# Surrogate-model predictions for real and hypothetical materials

CuIr₂Rh in P4mm; ML-DFT-r2SCAN; reflectivity at the bottom of the spectral dip: 71 %
As₂SrY₂ in P4/mbm; ML-DFT-r2SCAN; reflectivity at the bottom of the spectral dip: 31 %